# Properties predicted by machine learning for known or invented materials (not simulated directly)

Ru1 Y3 (space group I4/m) | ML-DFT (r2SCAN) | absorption cross section per unit volume of a small sphere in water from 700 to 1350 nm 6.0 μm²/μm³
Au3 Ga6 Y2 (space group P-62m) | ML-DFT (r2SCAN) | absorption cross section per unit volume of a small sphere in water from 700 to 1350 nm 5.4 μm²/μm³
Bi2 Hf6 Ru1 (space group P-62m) | ML-DFT (r2SCAN) | absorption cross section per unit volume of a small sphere in water from 700 to 1350 nm 4.7 μm²/μm³
Ag1 Al3 Sr2 (space group Pmm2) | ML-DFT (r2SCAN) | absorption cross section per unit volume of a small sphere in water from 700 to 1350 nm 6.2 μm²/μm³